Predictions of a model fitted to DFT for real and hypothetical materials (not first-principles results):

orthorhombic Al$_2$AuMg (#63)
functional: ML-r²SCAN
bulk resistivity at room temperature: 8.7 uOhm cm

orthorhombic MgTi$_2$Cl$_3$ (#59)
functional: ML-GGA-PBEsol
bulk resistivity at room temperature: 85 uOhm cm

monoclinic Hf$_2$PtSr (#10)
functional: ML-r²SCAN
bulk modulus K: 59 GPa

trigonal IrCdKCl$_6$ (#149)
functional: ML-r2SCAN+rVV10
effective mass of holes: 6.7 m_e

monoclinic CrMn$_2$Li$_2$SiO$_7$ (#7)
functional: ML-r2SCAN+U
modulus of rigidity (G): 46.9 GPa

orthorhombic Cs$_6$SbAs$_2$H$_3$ (#63)
functional: ML-r²SCAN
modulus of rigidity (G): 5.8 GPa

a-Si–Y–Ca–O–N (25.5 at.% Si, 7 at.% Y, 6.7 at.% Ca, 46.2 at.% O and 14.6 at.% N)
functional: ML-r²SCAN
remark: a learned potential made the glass
ε$_s$: 9.4

phosphorus in rhodium at 400 K
functional: ML-r²SCAN
ΔG$_{seg}$ (bulk → GB): -1.52 eV

orthorhombic FePtMg (#62)
functional: ML-r²SCAN
mean linear CTE at room temperature: 12.4 ppm/°C

monoclinic ordered BaMg$_{0.5}$Zn$_{7.5}$As$_2$P$_4$ (#5), vacant P site
functional: ML-r2SCAN+rVV10 with HSE06 band edges
remark: further charges may be stable
transition level ε(+1/0) measured from the VBM: 0.79 eV

triclinic CaRaBaSeO$_6$ (#1)
functional: ML-PBE0
static dielectric constant: 16.8

trigonal Ag$_6$MgSr$_2$ (#164)
functional: ML-r²SCAN
estimated band-gap energy: 0.00 eV

orthorhombic Sc$_4$AsTe$_2$ (#74)
functional: ML-r²SCAN
modulus of rigidity (G): 35.1 GPa

wurtz-stannite FeCu$_2$SiSe$_4$, vacant Si site, at the chemical potential limit most favorable to the defect
functional: ML-r2SCAN with HSE06 band edges
remark: further charges may be stable
formation energy ΔE$_f$ with the Fermi level at the center of the bandgap: 1.80 eV

crystalline TiW on top of a-ZrO$_2$
functional: ML-r²SCAN
remark: a learned potential made the glass; this method failed a lab check
EWF: 3.72 eV

tetragonal InMg$_2$AgSe$_4$ (#121), Pd replacing Mg, at the chemical potential limit most favorable to the defect
functional: ML-r2SCAN+rVV10 with HSE06 band edges
remark: further charges may be stable
formation energy ΔE$_f$ with the Fermi level at the center of the bandgap: 1.32 eV